ML estimates for known or invented materials (not simulated directly).

LaCuO2 in R-3m, #166, Zn substitutional on Cu, at the defect's most favorable μ limit by ML-r2SCAN with HSE06 band edges (remark: further charges may be stable) => defect formation energy at mid-gap 1.73 eV
As2Te3(100) covered by TaP(103) by ML-r2SCAN+rVV10 with HSE06 band edges (remark: this method failed a lab check) => electron barrier height 0.26 eV
Cs3FeAgO4 in Cmcm, #63 by ML-r²SCAN => estimated bandgap energy 1.12 eV
PbNa2O3 in Cmmm by ML-HSE => estimated bandgap energy 2.27 eV